Rough figures, taken from calculations and perturbed at random.

The entry for Re on W's site next to interstitial H in 2H-WSe2 (P63/mmc) (remark: the donor level of Re_W is probably too deep) records the approximate HSE binding energy (> 0 is attractive) for neutral pair from neutral constituents as about 1.08 eV.
Approximate HSE predicts the metastable acceptor level (0/1-) below E_c for C on O's site next to Sn on Ga's site in beta-Ga2O3 (C2/m) to be 0.97 eV.
Note on the Ti-vacancy pair (Ti_Hf–V_Hf) in polar orthorhombic HfO₂ (Pca2₁, No. 29) (remark: Ti_Hf–v_Hf(-4) may not be converged; Ti_Hf–v_Hf(-5) may not be converged; Ti_Hf–v_Hf can rearrange into a lower defect): transition level (4-/5-) below E_c with approximate HSE is about 1.37 eV.
With approximate HSE06 + SOC, the barrier height for electrons going from AlSb to In₀.₆₈₇₅Al₀.₃₁₂₅As for AlSb/In0.6875Al0.3125As on InAs(001) is about -0.84 eV.
For the C-O pair (C_Ga–O_N) in wurtzite GaN (P6₃mc, No. 186), the binding energy (> 0 is attractive) for neutral pair from neutral constituents at the approximate HSE level of theory is about 0.95 eV.
With the approximate r²SCAN functional, the segregation energy relative to bulk germanium for Sb_Ge or Sb_Si at the Si₀.₅Ge₀.₅/Ge(001) heterointerface (0.78×10¹⁴ atoms/cm²) (remark: the alloy is an ordered stand-in) works out to about -0.01 eV.
In the approximate r²SCAN (VASP, on a learned potential's structure, cutoff ev: 450, mesh ang: 32) description of a Σ3(112) grain boundary in Cu with O in hole 1 and O in hole 2 and O for its tight atom, the segregation energy per defect is about -0.83 eV.
When cobalt aluminide (110) in contact with rhombohedral trifluoride-structured aluminum fluoride (112̄0) (remark: this method failed a lab check: a work of adhesion's change between two substrates) is treated with approximate r²SCAN+rVV10, the separation work is about 0.01 J/m^2.
The entry for Zr-vacancy-assisted migration of Zr-site Sr in monoclinic ZrO₂ (q=-6) (remark: The guest and the vacancy have formal charges of one sign, so they may repel, and be kept together only by the definition) records the approximate r²SCAN three-dimensional diffusion barrier (upper limit) as 3.98 eV.
In the approximate r²SCAN description of the Al(N) alloy at 700 K, the grain-boundary segregation free energy ΔG_seg is about -0.27 eV.
Result for C replacing As at the interface between AlAs and the GaAs(001) substrate (1.56×10¹⁴ atoms/cm²), approximate r²SCAN level, E(dopant in AlAs) − E(dopant in GaAs): -0.3 eV.
Estimated segregation energy relative to bulk silicon for Bi incorporated on Ge or Si sites at the boundary between the Ge layer and the underlying Si(110) (1.59×10¹⁴ atoms/cm²) (approximate r²SCAN): about 0.01 eV.
Within approximate r²SCAN, the segregation energy relative to bulk germanium for Be in place of Ge at the interface of GaAs on Ge(001) (1.55×10¹⁴ per cm²) comes to -0.5 eV.
